Estimates, from a fitted model

ML-estimated fundamental band gap [eV]:
As4 O20 Rb2 Se2 Zn5 = 4.38
Sr<sub>0.92</sub>Ba<sub>0.08</sub>P<sub>2</sub>O<sub>6</sub> = 7.74
K<sub>1.37</sub>Sb<sub>0.63</sub>CoO<sub>4</sub>Cl = 2.79
Ag2 Be1 Ge1 Se4 = 2.00
Hf1 Rb2 Se3 = 1.95
Rb2HfBr2Cl4 = 4.41
Ge2 K3 O7 Tb1 = 4.83
Be1 Sb4 Se1 Y4 = 0.68
Cd0.01Ge2Rb2Se6Zn0.99 = 2.17
Ge1 In1 Na1 S4 = 2.98
Fe<sub>1.9</sub>Nd<sub>0.1</sub>Te<sub>3</sub> = 0.15
Cs1 Te3 Tl5 (P4<sub>2</sub>/mnm) = 0.66
InP<sub>0.98</sub>Sb<sub>0.02</sub> = 1.30
NaKS3 = 2.43
CuPt<sub>0.39</sub>Pd<sub>0.61</sub>S<sub>2</sub> = 0.80
P2 Rb2 S7 Sm1 = 2.89
P6<sub>3</sub> La<sub>3</sub>CuSnTe<sub>0.7</sub>S<sub>6.3</sub> = 2.14
CuSi<sub>0.952</sub>S<sub>0.952</sub>N<sub>0.952</sub>Cl<sub>0.048</sub> = 3.50
F4 H8 O4 Ti1 = 5.41
As1 Cs1 S2 = 2.63
Mg<sub>0.25</sub>Hg<sub>0.75</sub>S = 1.51
Gd11 Nb3 O24 = 4.02
Ba3 Bi2 Te6 = 0.59
H5 N2 Na1 = 4.25
Cd0.9Hg0.1Te = 1.11
Al<sub>1.02</sub>In<sub>1.96</sub>Ga<sub>1.02</sub>As<sub>0.32</sub>P<sub>3.68</sub> = 2.13
In3 S6 Tm1 = 1.26
Li0.08Tl0.92RuF6 = 2.00
CsHoZnTe2.7Se0.3 = 1.72
Br12 Cu3 Nd2 = 2.07
Te<sub>0.04</sub>S<sub>0.96</sub> = 2.45
Si<sub>0.47</sub>Sn<sub>0.53</sub> = 0.81